These calculated values have been blurred a little, so none is exact

* monoclinic HfO2, nearest-neighbor pair of F on the O site and C replacing an O atom: approximate HSE06 (remark: at or just beyond a band edge in HSE06) transition level below conduction band (-1/-2) 0 eV